Estimated by a model fitted to DFT

ML-predicted r2SCAN+rVV10 predicts that Pm-3m ScF<sub>3</sub>(110) grown on Pm-3m SrTiO<sub>3</sub>(110) has an ideal work of separation of 2.3 J/m². ML-predicted r2SCAN+rVV10 gives Pm-3m FeCo(110) on P21/c MoO2(010) an ideal work of separation of 2.17 J/m². ML-predicted r2SCAN+rVV10 gives P6<sub>3</sub>/mmc Sm(0001) grown on I4/mcm Ni<sub>2</sub>B(101) an ideal work of separation of 3.78 J/m². ML-predicted r2SCAN+rVV10 predicts that Im-3m Li(110) grown on P2/c ScTaO<sub>4</sub>(010) (remark: this method failed a lab check: work of separation) has an ideal work of separation of 1.24 J/m². ML-predicted r2SCAN+rVV10 predicts that C2/m Pt3Si(10-1) on Pnma Sb2S3(101) (remark: this method failed a lab check: work of separation) has an ideal work of separation of 1.12 J/m². ML-predicted r2SCAN+rVV10 gives I4/mmm Gd<sub>2</sub>BiO<sub>2</sub>(101) grown on P6<sub>3</sub>mc Ru<sub>7</sub>B<sub>3</sub>(10-10) an ideal work of separation of 2.35 J/m². ML-predicted r2SCAN+rVV10 predicts that P-3m1 Ti2O(0001) on Pnma HfSi(210) has an ideal work of separation of 3.67 J/m². ML-predicted r2SCAN+rVV10 gives Fm-3m YB<sub>12</sub>(111) grown on P-3m1 MgCl<sub>2</sub>(0001) (remark: this method failed a lab check: work of separation) an ideal work of separation of 0.19 J/m².